Approximate values from a learned model for materials that may not exist.

[ML-HSE06+SOC] Hg0.3125Cd0.6875S0.875Se0.125–InAs heterointerface grown on InP(001) (remark: this method failed a lab check): Ec(InAs) - Ec(Hg0.3125Cd0.6875S0.875Se0.125) = 0.04 eV
[ML-HSE06+SOC] In0.25Al0.3125Ga0.4375N–ZnO heterointerface grown on GaN(0001) (remark: this method failed a lab check): Ec(ZnO) - Ec(In0.25Al0.3125Ga0.4375N) = -0.08 eV
[ML-HSE06+SOC] AlN–In0.125Al0.375Ga0.5N heterointerface grown on In0.0625Ga0.9375N(0001) (remark: this method failed a lab check): Ec(In0.125Al0.375Ga0.5N) - Ec(AlN) = -1.29 eV
[ML-HSE06+SOC] In0.375Ga0.625As0.0625Sb0.9375–Zn0.3125Mg0.6875Se0.1875Te0.8125 heterointerface grown on CdSe0.5Te0.5(001) (remark: this method failed a lab check): Ec(Zn0.3125Mg0.6875Se0.1875Te0.8125) - Ec(In0.375Ga0.625As0.0625Sb0.9375) = 0.90 eV
[ML-HSE06+SOC] Al0.5Ga0.5As0.125Sb0.875–In0.75Ga0.25As0.875P0.125 heterointerface grown on GaAs0.25Sb0.75(001) (remark: this method failed a lab check): Ec(In0.75Ga0.25As0.875P0.125) - Ec(Al0.5Ga0.5As0.125Sb0.875) = -1.16 eV
[ML-HSE06+SOC] InxGa1−xAs (x = 0.375)–In0.125Al0.875As0.4375Sb0.5625 heterointerface grown on GaSb(001) (remark: this method failed a lab check): Ec(In0.125Al0.875As0.4375Sb0.5625) - Ec(In0.375Ga0.625As) = 1.12 eV
[ML-HSE06+SOC] InSb–AlxGa1−xSb (x = 0.75) heterointerface grown on InP0.25Sb0.75(001) (remark: this method failed a lab check): Ec(Al0.75Ga0.25Sb) - Ec(InSb) = 0.60 eV
[ML-HSE06+SOC] Zn0.5625Cd0.4375Se/In0.25Al0.5Ga0.25As0.9375Sb0.0625 on InP(001) (remark: this method failed a lab check): Ec(In0.25Al0.5Ga0.25As0.9375Sb0.0625) - Ec(Zn0.5625Cd0.4375Se) = 0.32 eV